crystal, space group, system, theory, remark, result
Ni4Zn5Ge4, P-6m2, -, ML-DFT (r2SCAN), -, estimated Eg 0.00 eV
K2H7P3O9, P-1, -, ML-DFT (r2SCAN), -, valence-band hole effective mass 16.3 m_e
EuMnSi10Ge7, P3, -, ML-DFT (r2SCAN), -, bulk modulus B 79 GPa
diamond(111) covered by hafnium disilicide, -, -, ML-r²SCAN with HSE06 band edges, this method failed a lab check, n-SBH 3.98 eV
glassy Se0.37Sb0.33Si0.3, -, -, ML-r²SCAN+rVV10, a learned potential made the glass, formation energy E_f -0.09 eV/atom
Bi2HfO4S, Pc, -, ML-r²SCANh, -, high-frequency dielectric constant ε∞ 6.75
Br in the Pd matrix (T = 450 K), -, -, ML-DFT (r2SCAN), -, grain boundary segregation free energy -0.82 eV
glassy silicon magnesium lanthanum oxynitride (Si0.59Mg0.26La0.15O0.384N0.854), -, -, ML-r²SCAN+rVV10, a learned potential made the glass, dens. 3.68 g/cm^3
Mo(110) on La2SiO5(100) (X1 oxyorthosilicate structure), -, -, ML-r²SCAN+rVV10, this method failed a lab check, work of separation (WoS) 1.32 J/m2
ScOF, P4/mmm, -, ML-hybrid DFT (HSE06), -, estimated Eg 5.62 eV
SnTlSe2, I-42d, "(Sn_Tl + Tl_Sn) defect complex, charge: 0", ML-DFT (r2SCAN), -, ΔE for site exchange of a nearby atom pair 0.40 eV
Cr2SnO4, R-3m, -, ML-r²SCAN+U, -, valence-band hole effective mass 2.42 m_e
MnGa4As4S, R3m, Nb on Mn's site, ML-hybrid DFT (HSE06), further charges may be stable, (+/0) charge transition level above the VBM 0.79 eV
Rb2UO4, I4/mmm, Ba_Rb, ML-hybrid DFT (HSE06), further charges may be stable, (+/0) charge transition level above the VBM 2.87 eV
Ge, P63/mmc, H_i, ML-hybrid DFT (HSE06), further charges may be stable, (+/0) charge transition level above the VBM 0.26 eV
glassy Nb0.58Sc0.42O2.08, -, -, ML-r²SCAN+rVV10, a learned potential made the glass, E 97 GPa
Sr4Y3Am3N4O4, R-3m, -, ML-r²SCAN+rVV10, -, bulk modulus B 93 GPa
HfTa3O6, R-3, -, ML-r²SCAN+U, without LO-TO splitting, highest-frequency Γ mode without LO–TO splitting 784 1/cm
HoMo3B7, Pnma, -, "ML-r²SCAN, from the Fermi surface", -, ⟨ħω_p⟩ 2.71 eV
SrCaMgAsP, Cmc21, calculated at 300 K, ML-r²SCAN+rVV10, -, κL (isotopically pure) 3.23 W/mK
amorphous Fe49B31Si15Ti5, -, -, ML-DFT (r2SCAN), a learned potential made the glass, formation energy E_f -0.09 eV/atom
Ti5Nb3Te15P3Se5, I4mm, -, ML-r²SCAN+rVV10, -, plasma energy 1.63 eV
glassy silicon titanium oxynitride (Si0.93Ti0.07O1.333N0.444), -, -, ML-r²SCAN+rVV10, a learned potential made the glass, dens. 2.57 g/cm^3
Cs8K8Ti8Te3S21, Cc, -, ML-r²SCAN+rVV10, -, valence-band hole effective mass 7.1 m_e